crystalline Ti3HfN4/SiO2 was studied in ML-r2SCAN (remark: a learned potential made the glass), where its unrelaxed work of separation equals 0.95 J/m². Within ML-r2SCAN, TiMg on amorphous ZrO2 (remark: a learned potential made the glass) is found to have a unrelaxed work of separation of 2.79 J/m². Sb3Pd/HfO2, interfacial oxygen 2 nm⁻² was studied in ML-r2SCAN (remark: a learned potential made the glass), where its unrelaxed work of separation equals 1.31 J/m². Within ML-r2SCAN, NiSi/HfO2 (remark: a learned potential made the glass) is found to have a unrelaxed work of separation of 1.58 J/m². ZrRh/HfO2 was studied in ML-r2SCAN (remark: a learned potential made the glass), where its unrelaxed work of separation equals 3.23 J/m². largely disordered Sr/Al2O3 was studied in ML-r2SCAN (remark: a learned potential made the glass), where its unrelaxed work of separation equals 2.88 J/m². BiMo/Al2O3, interfacial oxygen 2 nm⁻² was studied in ML-r2SCAN (remark: a learned potential made the glass), where its unrelaxed work of separation equals 0.92 J/m².